These calculated values have been blurred a little, so none is exact

At the approximate HSE06 level, the +1 state of interstitially diffusing Ag in rhombohedral YOF shows a migration barrier (in all three dimensions) of 2.9 eV.
According to approximate HSE06, the 0 state of diffusing Ge interstitials in Al2O3 (R-3c) (corundum) has a kinetic barrier to long-range diffusion (within the (0 0 1) plane) of 1.8 eV.
At the approximate r2SCAN level, interstitial N diffusion in CaF2 (Fm-3m) (fluorite-type, charge +1, unpaired electrons: 2) shows a kinetic barrier to long-range diffusion (in all three dimensions) of 0.56 eV.
At the approximate r2SCAN level, Sr_Hf + V_Hf complex with charge -6 in monoclinic HfO2 (remark: The guest and the vacancy have formal charges of one sign, so they may repel, and be kept together only by the definition) shows a migration barrier (within the (1 0 0) plane) of 3.48 eV.
According to approximate r2SCAN, vacancy-assisted N on O sites (with V_O) in charge state +1 in BeO (wurtzite) has a diffusion barrier (within the (0 0 1) plane) of 2.52 eV.
According to approximate HSE06, migration of interstitial ruthenium in ZrO2 (P21/c) (monoclinic, charge +1, unpaired electrons: 1) has an activation energy for migration (within the (1 0 0) plane) of 3.18 eV.
According to approximate r2SCAN, vacancy-assisted S on O sites (with V_O) in charge state 0 in ZnO (wurtzite) (remark: In r2SCAN, at the highest saddle, a mostly filled level lies 0.18 eV above the host's conduction edge, so with that method's gap the defect may not hold this charge there) has a rate-limiting migration barrier (within the (0 0 1) plane) of 3.01 eV.
At the approximate r2SCAN level, the interstitial Ga atom with charge +1 in ZnSe (zinc-blende) shows a hopping barrier for long-range diffusion (in all three dimensions) of 0.59 eV.
According to approximate r2SCAN, Co in interstitial configuration in charge state +1 in germanium (unpaired electrons: 2) (remark: The search reached its limit of time before it had tried every likely hop, so a lower path is likelier than usual) has a rate-limiting migration barrier (in all three dimensions) of 0.41 eV.
According to approximate r2SCAN, Mn migration by the interstitial mechanism in InGaAs2 (P-4m2) (ordered zinc-blende, charge +2, unpaired electrons: 5) has a migration barrier (within the (0 0 1) plane) of 0.97 eV.
At the approximate HSE06 level, interstitial Ru atoms in charge state +1 in La2O3 (P-3m1) (hexagonal, unpaired electrons: 1) shows an energy barrier for diffusion (excluding formation) (within the (0 0 1) plane) of 2.22 eV.
At the approximate r2SCAN level, interstitial As in the -1 charge state in SnO (P4/nmm) (tetragonal) shows a migration barrier (within the (0 0 1) plane) of 0.85 eV.
At the approximate HSE06 level, Ag_int, q = +1 in WSe2 (P63/mmc) (bulk 2H) shows a migration barrier (within the (0 0 1) plane) of 0.97 eV.
At the approximate r2SCAN level, interstitially diffusing Cr [+3] in Sc2O3 (bixbyite, unpaired electrons: 3) (remark: r2SCAN's barrier changed by -0.40 eV from the smaller supercell to the larger, so it may not be converged in the cell's size) shows a long-range migration barrier (in all three dimensions) of 2.39 eV.
At the approximate r2SCAN level, Pd in interstitial configuration [0] in GaN (P63mc) (wurtzite) shows a migration energy (within the (0 0 1) plane) of 0.67 eV.
According to approximate r2SCAN, As migration by the interstitial mechanism in GaP (F-43m) (zinc-blende, charge +1) has a migration barrier (in all three dimensions) of 1.12 eV.
At the approximate HSE06 level, the +1 state of In(i) in zircon, ZrSiO4 shows a rate-limiting migration barrier (along [0 0 1]) of 0.44 eV.
At the approximate r2SCAN level, the Mo interstitial in the +2 charge state in BN (hexagonal, unpaired electrons: 2) shows a migration enthalpy (within the (0 0 1) plane) of 1.45 eV.
At the approximate r2SCAN level, H in interstitial configuration in fcc Al shows a kinetic barrier to long-range diffusion (in all three dimensions) of 0.08 eV.
At the approximate r2SCAN level, diffusing Ar interstitials, q = 0 in 3C-SiC shows a migration barrier (in all three dimensions) of 1.94 eV.
At the approximate r2SCAN level, Ge migration by the interstitial mechanism in BAs (F-43m) (zinc-blende, charge +2) (remark: In r2SCAN a form with the displaced host atom further from the guest, or the host further rearranged, lies up to 0.7 eV below the lowest compact form) shows a hopping barrier for long-range diffusion (in all three dimensions) of 1.88 eV.
At the approximate r2SCAN level, Ni_i in the +1 charge state in ZnTe (F-43m) (zinc-blende, unpaired electrons: 1) (remark: By the program's test, r2SCAN's top is a crossing of two electronic states, and not a smooth saddle) shows a migration barrier (in all three dimensions) of 0.46 eV.
According to approximate r2SCAN, the W interstitial, q = +6 in In2O3 (bixbyite) (remark: r2SCAN's barrier changed by -1.14 eV from the smaller supercell to the larger, so it may not be converged in the cell's size; In r2SCAN a form with the displaced host atom further from the guest, or the host further rearranged, lies up to 1.2 eV below the lowest compact form) has an energy barrier for diffusion (excluding formation) (in all three dimensions) of 2.15 eV.
At the approximate r2SCAN level, vacancy-mediated Si_C (V_C partner) in charge state -2 in C (diamond-cubic) shows a diffusion barrier (in all three dimensions) of 7.72 eV.